Machine-learning estimates, not calculations

## cubic YPo(100) covered by inverse perovskite Ti3InN(100)
ML-estimated r2SCAN+rVV10 results
work of interfacial separation: 1.24 J m-2

## hexagonal Mg(0001) covered by monoclinic NbSb2(10-1)
ML-estimated r2SCAN+rVV10 results
work of interfacial separation: 1.12 J m-2

## rhombohedral RbLaS2(10-14) covered by hexagonal WN(10-10)
ML-estimated r2SCAN+rVV10 results
remark: this method failed a lab check: work of separation
work of interfacial separation: 0.79 J m-2

## tetragonal Mo2N(100) covered by hexagonal Tm(10-10)
ML-estimated r2SCAN+rVV10 results
work of interfacial separation: 3.37 J m-2

## Bi(0001) on Li2SiO3(100) (lithium metasilicate structure)
ML-estimated r2SCAN+rVV10 results
remark: this method failed a lab check: a work of adhesion's change between two substrates
work of separation (WoS): 0.21 J m-2

## CsCl-type ErMg(111) covered by cubic HoTl(100)
ML-estimated r2SCAN+rVV10 results
work of interfacial separation: 2.41 J m-2

## Fm-3m Pd(100) on Cmcm NiB(111)
ML-estimated r2SCAN+rVV10 results
work of interfacial separation: 4.02 J m-2

## orthorhombic V3B4(112) covered by tetragonal TiAlN2(001) [rock salt (100)]
ML-estimated r2SCAN+rVV10 results
work of interfacial separation: 2.78 J m-2

## TiSi2(001) [Cmcm] covered by tetragonal NbTe4(100)
ML-estimated r2SCAN+rVV10 results
work of interfacial separation: 0.8 J m-2

## orthorhombic Nb2C(100) covered by β-Ta2N(10-10)
ML-estimated r2SCAN+rVV10 results
work of interfacial separation: 3.89 J m-2

## layered hexagonal MgMoN2(10-12) covered by tetragonal Pt2Si(100)
ML-estimated r2SCAN+rVV10 results
remark: this method failed a lab check: work of separation
work of interfacial separation: 2.15 J m-2

## cubic ZnS(100) covered by cubic Ir3Ge7(100)
ML-estimated r2SCAN+rVV10 results
remark: this method failed a lab check: work of separation
work of interfacial separation: 1.07 J m-2

## Imma Zn2SnO4(100) [spinel (110)] on F-43m SiC(110)
ML-estimated r2SCAN+rVV10 results
work of interfacial separation: 2.92 J m-2

## orthorhombic ScAlN2(010) [wurtzite (10-10)] covered by tetragonal MnF2(100)
ML-estimated r2SCAN+rVV10 results
work of interfacial separation: 2.28 J m-2

## cubic InP(100) covered by cubic NbO(100)
ML-estimated r2SCAN+rVV10 results
remark: this method failed a lab check: work of separation
work of interfacial separation: 3.17 J m-2

## Fm-3m PtSn2(110) on F-43m GaN(110)
ML-estimated r2SCAN+rVV10 results
remark: this method failed a lab check: work of separation
work of interfacial separation: 1.49 J m-2